Properties predicted by machine learning for materials that may not exist:

Calculations on tetragonal Zr12Cu7AgIr16 in I-4m2 with ML-DFT (r2SCAN) yield a ρλ along the most favorable axis of 17.0 ×10⁻¹⁶ Ω m².

Calculations on orthorhombic NiSn3Ir10Rh8 in C2221 with ML-DFT (r2SCAN) yield a ρλ along the most favorable axis of 11.2 ×10⁻¹⁶ Ω m².

With ML-DFT (r2SCAN), we obtain for orthorhombic Rh5AgSn2 in Cmmm a ρλ along the most favorable axis of 10.8 ×10⁻¹⁶ Ω m².

With ML-DFT (r2SCAN), we obtain for monoclinic La4Al7GaPd8 in Pc a ρλ along the most favorable axis of 12.2 ×10⁻¹⁶ Ω m².

Calculations on hexagonal TbCd2Ga2Pt6 in P-6m2 with ML-DFT (r2SCAN) yield a ρλ along the most favorable axis of 12.3 ×10⁻¹⁶ Ω m².

Calculations on trigonal Ca16Dy5Zn5In4 in P-3m1 with ML-DFT (r2SCAN) yield a ρλ along the most favorable axis of 46.1 ×10⁻¹⁶ Ω m².

Calculations on SrLaN4 in C2 with ML-DFT (r2SCAN) yield a ρλ along the most favorable axis of 10.2 ×10⁻¹⁶ Ω m².

With ML-DFT (r2SCAN), we obtain for orthorhombic In6Mo5Cr in Immm a ρλ along the most favorable axis of 20.7 ×10⁻¹⁶ Ω m².

Calculations on orthorhombic Al4V10CrMo in Pmna with ML-DFT (r2SCAN) yield a ρλ along the most favorable axis of 17.5 ×10⁻¹⁶ Ω m².

With ML-DFT (r2SCAN), we obtain for Co4SbP3 in Pm a ρλ along the most favorable axis of 13.7 ×10⁻¹⁶ Ω m².

With ML-DFT (r2SCAN), we obtain for triclinic Nb3V6Ni6Pt9Rh4 in P1 a ρλ along the most favorable axis of 16.1 ×10⁻¹⁶ Ω m².

Calculations on tetragonal Ba5Al6ZnPdAu3 in P4/nmm with ML-DFT (r2SCAN) yield a ρλ along the most favorable axis of 16.6 ×10⁻¹⁶ Ω m².

Calculations on orthorhombic Tl2CuB in Amm2 with ML-DFT (r2SCAN) yield a ρλ along the most favorable axis of 11.7 ×10⁻¹⁶ Ω m².

Calculations on hexagonal YSc2 in P63/mmc with ML-DFT (r2SCAN) yield a ρλ along the most favorable axis of 18.0 ×10⁻¹⁶ Ω m².

With ML-DFT (r2SCAN), we obtain for orthorhombic La12Ni5Ga in Immm a ρλ along the most favorable axis of 25.3 ×10⁻¹⁶ Ω m².

Calculations on tetragonal Mg6Sc4FeRh8 in I-4 with ML-DFT (r2SCAN) yield a ρλ along the most favorable axis of 19.6 ×10⁻¹⁶ Ω m².

With ML-DFT (r2SCAN), we obtain for rhombohedral ZrTa3Fe8 in R3m a ρλ along the most favorable axis of 12.7 ×10⁻¹⁶ Ω m².

Calculations on hexagonal Sc3Zn2Co3Au2 in P63mc with ML-DFT (r2SCAN) yield a ρλ along the most favorable axis of 21.8 ×10⁻¹⁶ Ω m².

Calculations on monoclinic Y5Al2Ni6Ge3Pd4 in C2 with ML-DFT (r2SCAN) yield a ρλ along the most favorable axis of 13.7 ×10⁻¹⁶ Ω m².

With ML-DFT (r2SCAN), we obtain for monoclinic Ca2PtGaNi6 in P21/c a ρλ along the most favorable axis of 17.4 ×10⁻¹⁶ Ω m².

Calculations on trigonal Sc2IrPd4W in P-3m1 with ML-DFT (r2SCAN) yield a ρλ along the most favorable axis of 11.9 ×10⁻¹⁶ Ω m².

With ML-DFT (r2SCAN), we obtain for HfAl4SiNi3B2 in P-42m a ρλ along the most favorable axis of 13.7 ×10⁻¹⁶ Ω m².

Calculations on hexagonal Th3As14S3 in P-6m2 with ML-r2SCAN+rVV10 yield a ρλ along the most favorable axis of 69 ×10⁻¹⁶ Ω m².

With ML-DFT (r2SCAN), we obtain for orthorhombic Ca2Pd4V3 in Cmce a ρλ along the most favorable axis of 23.9 ×10⁻¹⁶ Ω m².

With ML-DFT (r2SCAN), we obtain for monoclinic Rh5Pd2Ga5 in C2/m a ρλ along the most favorable axis of 13.3 ×10⁻¹⁶ Ω m².

With ML-r2SCAN+rVV10, we obtain for orthorhombic CaPdSnP in Cmcm a ρλ along the most favorable axis of 14.9 ×10⁻¹⁶ Ω m².

With ML-r2SCAN+rVV10, we obtain for Nb15SiGe2Sb6 in I4/mcm a ρλ along the most favorable axis of 18.7 ×10⁻¹⁶ Ω m².

Calculations on Co6AsTe2 in I4mm with ML-DFT (r2SCAN) yield a ρλ along the most favorable axis of 13.4 ×10⁻¹⁶ Ω m².

Calculations on monoclinic Te8Pd26S7 in C2/c with ML-DFT (r2SCAN) yield a ρλ along the most favorable axis of 22.6 ×10⁻¹⁶ Ω m².

With ML-r2SCAN+rVV10, we obtain for monoclinic TlCu6SiNi10S12 in P21/c a ρλ along the most favorable axis of 36.1 ×10⁻¹⁶ Ω m².

With ML-DFT (r2SCAN), we obtain for tetragonal Ba2Pd3ZnAl4 in P-4m2 a ρλ along the most favorable axis of 11.8 ×10⁻¹⁶ Ω m².

Calculations on rhombohedral In2Ga3As10Pd15 in R3 with ML-DFT (r2SCAN) yield a ρλ along the most favorable axis of 22.5 ×10⁻¹⁶ Ω m².